WS2 (P6_3/mmc), Sb incorporated on the S sublattice by an ML model of the study of a defect (r2SCAN+rVV10, against HSE06's band edges) (remark: further charges may be stable) => defect's formation energy in mid-gap, under the growth that favours it 0.93 eV
TeS (P1), F on S's site, in the growth that favours it most by ML-r2SCAN+rVV10 with HSE06 band edges (remark: further charges may be stable) => formation energy with Fermi level in mid gap 1.02 eV
GeSiS4 (I-4), H incorporated on the S sublattice by an ML model of the study of a defect (r2SCAN, against HSE06's band edges) (remark: further charges may be stable) => defect's formation energy in mid-gap, under the growth that favours it 1.55 eV
La2(SeO3)3 (Pnma), Zr incorporated on the La sublattice, growth conditions most conducive to defect formation by ML-r2SCAN with HSE06 band edges (remark: further charges may be stable) => formation energy with Fermi level in mid gap 1.95 eV
CaMg3O4 (Cmmm), antisite Mg on the Ca sublattice, growth conditions most conducive to defect formation by ML-r2SCAN with HSE06 band edges (remark: further charges may be stable) => formation energy with Fermi level in mid gap -0.34 eV
BaSrScTaO6 (F-43m), O vacancy defect, growth conditions most conducive to defect formation by ML-r2SCAN with HSE06 band edges (remark: further charges may be stable) => formation energy with Fermi level in mid gap -1.52 eV
BeP2 (C2/c), C on P's site by an ML model of the study of a defect (r2SCAN, against HSE06's band edges) (remark: further charges may be stable) => defect's formation energy in mid-gap, under the growth that favours it 1.70 eV
Ca2La4USe9O5 (Pnma), antisite La on the Ca sublattice, growth conditions most conducive to defect formation by ML-r2SCAN with HSE06 band edges (remark: further charges may be stable) => formation energy with Fermi level in mid gap 0.12 eV
NaAuSe (Cmcm), Au vacancy, in the growth that favours it most by ML-r2SCAN+rVV10 with HSE06 band edges (remark: further charges may be stable) => formation energy with Fermi level in mid gap 0.05 eV
CuBe2AlS4 (Pc), Cr incorporated on the Cu sublattice by an ML model of the study of a defect (r2SCAN, against HSE06's band edges) (remark: further charges may be stable) => defect's formation energy in mid-gap, under the growth that favours it 1.64 eV
Ba5Fe6O14 (P2_1/c), Cu incorporated on the Fe sublattice by an ML model of the study of a defect (r2SCAN, against HSE06's band edges) (remark: further charges may be stable) => defect's formation energy in mid-gap, under the growth that favours it 0.75 eV
triclinic CaGe2O5, Fe incorporated on the Ca sublattice, growth conditions most conducive to defect formation by ML-r2SCAN with HSE06 band edges (remark: further charges may be stable) => formation energy with Fermi level in mid gap 0.84 eV